A fitted model's guesses for possibly hypothetical materials (not calculations)

[ML-r²SCAN] AcCdPO in R-3m: isotopically pure average lattice thermal conductivity at 300 K (r2SCAN, BTE) = 5.8 W/m-K
[ML-HSE06+SOC] Cd0.375Zn0.625Te/Mg0.25Zn0.75Te heterojunction on GaSb(110) (remark: this method failed a lab check): ΔEc (Zn0.75Mg0.25Te relative to Zn0.625Cd0.375Te) = 0.28 eV
[ML-r²SCAN+rVV10 with HSE06 band edges] Pb(001) in contact with Na2O(111) (antifluorite structure): Schottky barrier to the conduction band = 2.29 eV
[ML-r²SCAN] HfZnGaAl in Pmmm: modulus of rigidity (G) = 81 GPa
[ML-PBEsol] (11-21) Ba5Ga5Bi surface in P-6m2: E_vac − EF = 2.51 eV
[ML-r²SCAN] indium metal (In) in P63/mmc, isolated V solute atom: heat of solution with respect to the pure elemental solute = 0.92 eV
[ML-r²SCAN] a-(In2O3)0.375(SiO2)0.438(Al2O3)0.094(Ga2O3)0.094 (remark: a learned potential made the glass): static relative permittivity = 10.7
[ML-r²SCAN] yttrium cyanamide (Y2(CN2)3) in R-3c, neutral Y vacancy (V_Y), in the yttrium-rich limit: defect formation enthalpy ΔHf = 12.21 eV
[ML-r²SCAN] Rb2MgSi in P21/m, temperature: 300: isotopically pure average lattice thermal conductivity at 300 K (r2SCAN, BTE) = 0.91 W/m-K
[ML-r²SCAN] Ba impurity in Ag at T = 400 K: free energy of grain boundary segregation = -1.46 eV
[ML-r²SCAN] Hf2FeIn in P4/mmm: plasma frequency = 3.48 eV
[ML-r²SCAN] Sc3HfRu in P2/m: predicted band gap = 0.00 eV